Machine-learning estimates for materials that may not exist

Within ML-r2SCAN, Al₂CaRu [Cmcm] is found to have a d(log moment)/d(log volume) of 1.70.